Approximate values from a learned model for materials that may not exist (not first-principles results)

NaCdAs (P4/nmm, no. 129); ML-r2SCAN; vibrational Helmholtz energy A_vib at 298 K: -47 meV/atom
Sr18In6Sb4N3F29 (R-3); ML-r2SCAN; vibrational Helmholtz energy A_vib at 298 K: -16 meV/atom